Estimates for ideal, clean interfaces

We ran surrogate r2SCAN+rVV10 on orthorhombic Au$_2$O$_3$(010) deposited on cubic Bi$_2$Sn$_2$O$_7$(110) and found that its W$_{sep}$ is 1.4 J m⁻².
We ran surrogate r2SCAN+rVV10 on rhombohedral Ba$_2$NF(10$\bar{1}$4) deposited on orthorhombic SrSnO$_3$(010) and found that its W$_{sep}$ is 2.8 J m⁻².
When CrB-type NiB(111) deposited on hexagonal LaCu$_2$(0001) is calculated with surrogate r2SCAN+rVV10, the W$_{sep}$ is 2.9 J m⁻².
We ran surrogate r2SCAN+rVV10 on Pm-3m YPt3(111) on Pmmn TaNi3(001) and found that its W$_{sep}$ is 3.9 J m⁻².